formula	space group	method	remark	result
Si0.8125Ge0.1875/Si0.875Sn0.125 heterojunction, (001) orientation, at the in-plane lattice constant of Si0.25Ge0.75	-	ML-HSE06 + SOC	this method failed a lab check	ΔE_v (first layer relative to the second layer) -0.05 eV
intermetallic Mn2Mg5	P4/mbm, #127	ML-r2SCAN	-	B_0 46.7 GPa